Machine-learning estimates, not calculations

We ran ML-estimated r²SCAN+rVV10 on Ta$_2$Te$_3$(20$\bar{1}$) on top of ZrGe(001) and found that its work of interfacial separation is 0.8 J m-2. We ran ML-estimated r²SCAN+rVV10 on NbAs(001) on top of V$_2$AlC(0001) and found that its work of interfacial separation is 4.83 J m-2. We ran ML-estimated r²SCAN+rVV10 on Al(110) on top of CuS$_2$(100) and found that its work of interfacial separation is 1.62 J m-2. We ran ML-estimated r²SCAN+rVV10 on R-3m Pt3Te4(0001) on P63/mmc TaS2(0001) and found that its work of interfacial separation is 0.45 J m-2.